Q: What does ML-r2SCAN+rVV10 give for the barium telluride (100)/cubic boron nitride (110) interface (remark: this method failed a lab check)?
A: The interfacial work of separation is 0.40 J/m².

Task: estimate the ML-r2SCAN+rVV10 result for amorphous Sr26S74 (remark: a learned potential made the glass).
Answer: formation energy relative to the pure elements -1.02 eV/atom

Task: estimate the ML-HSE result for NaPrH2S2Br2 (C2/c).
Answer: ε_inf 3.51

Task: estimate the ML-r²SCAN result for a dilute Mg dopant in W.
Answer: dissolution energy from the elemental solute 1.34 eV

Task: estimate the ML-r²SCAN result for HfMnP2Te2 (Imm2).
Answer: intraband plasma frequency 2.50 eV

Task: estimate the ML-r2SCAN+rVV10 result for gallium(010) on a beryllium aluminate (100) substrate (remark: this method failed a lab check).
Answer: interfacial work of separation 1.37 J/m²

Task: estimate the ML-r2SCAN+rVV10 result for La6HBr9N6 (C2/m).
Answer: average electron effective mass 5.4 m_0

Q: What does ML-r²SCAN give for ZrGe on InAlP2(110)?
A: The interfacial energy is 0.42 J/m².

Task: estimate the ML-r2SCAN+rVV10 result for a Ca6Te5S(001) slab (C2/m) (from the bulk band edges).
Answer: ionization potential 4.83 eV

Task: estimate the ML-r2SCAN+U result for Bi2FeScO6 (R3).
Answer: predicted band-gap energy 2.63 eV

Task: estimate the ML-r2SCAN+rVV10 result for the AlGaN2(100) [wurtzite (11-20)]/SrGd2O4(001) interface (remark: this method failed a lab check).
Answer: interfacial work of separation 2.10 J/m²

Q: What does ML-r²SCAN give for the (10-12) surface of NbRhSn (P63mc)?
A: The γ_surf is 1.79 J/m².

Task: estimate the ML-r2SCAN+rVV10 result for amorphous Si40Al24Sn22W14 oxide (remark: a learned potential made the glass).
Answer: gravimetric density 3.93 g/cm^3

Task: estimate the ML-r²SCAN result for the barium lead sulfide BaPb4S6 (Cmcm).
Answer: heat of formation -0.87 eV/atom

Q: What does ML-r2SCAN+rVV10 give for the lithium protactinium tin sulfide LiPaSnS4 (Imma)?
A: The hole mass is 0.94 m_0.

Task: estimate the ML-GGA-PBEsol result for Mg3TiGa2TcPd4 (P4mm).
Answer: compression modulus 127 GPa

Task: estimate the ML-r²SCAN result for a V_Si (q = 0) center in Ti2Nb2SiC3 (P63/mmc) (under silicon-rich conditions).
Answer: formation energy E_f 0.91 eV

Q: What does ML-r2SCAN+rVV10 give for a KBaPdTaO6(11-20) slab (R3m)?
A: The ionization potential is 6.26 eV.

Task: estimate the ML-r2SCAN+rVV10 result for melt-quenched amorphous 31.6La2O3–40.8TiO2–27.6ZrO2 (mol%) (remark: a learned potential made the glass).
Answer: formation energy relative to the pure elements -3.65 eV/atom

Task: estimate the ML-r2SCAN+rVV10 result for the boron phosphide (110)/tellurium dioxide (101) interface (remark: this method failed a lab check).
Answer: interfacial work of separation 1.22 J/m²

Task: estimate the ML model of the study of a defect (r2SCAN, against HSE06's band edges) result for an O_i center in lead zirconium oxide PbZr3O8 (I-42m) (remark: further charges may be stable).
Answer: defect formation energy E_f (EF at midgap, most favorable chemical potentials) 2.51 eV

Task: estimate the ML-r²SCAN result for Zn2SiTe4 (I-42m).
Answer: heat of formation -0.34 eV/atom

Q: What does ML-r2SCAN+U give for paired Mo-on-La and La-on-Mo antisites in lanthanum molybdenum oxide La5Mo2O12 (C2) (charge: 0)?
A: The energy required to interchange two atoms on nearby lattice sites is 2.79 eV.

Task: estimate the ML-r2SCAN+rVV10 with HSE06 band edges result for copper(001) on a sodium fluoride (001) substrate.
Answer: Schottky barrier to the conduction band 3.98 eV